Task: estimate the ML-DFT (r2SCAN) result for BaSrHf2Cu (P4/mmm).
Answer: predicted E_gap 0.0 eV

Task: estimate the ML-DFT (r2SCAN) result for cubic PdGa₂₆Si₂₇ (F4̄3m).
Answer: predicted E_gap 0.0 eV